Surrogate-model predictions

Crystal & Space group & System & Method & Migration barrier [eV] \\
\hline
polar orthorhombic HfO$_2$ & - & v$_{O}$-mediated As$_{O}$ diffusion, charge state -1 & ML-r2SCAN & 3.05 \\
3C-SiC & - & v$_{C}$-mediated O$_{C}$ diffusion, charge state -1 & surrogate r2SCAN & 3.9 \\
orthorhombic YF$_3$ & - & Ta hopping between interstitial positions, charge state +2 & ML-estimated r2SCAN & 1.64 \\
InP & F-43m & vanadium migration by the interstitial mechanism, zinc-blende, charge +4 & ML-r2SCAN & 1.94 \\
ZnTe & - & Fe hopping between interstitial positions, charge state 0 & estimated r2SCAN & 0.52 \\
CdTe & - & Sr hopping between interstitial positions, charge state +2 & surrogate r2SCAN & 1.03 \\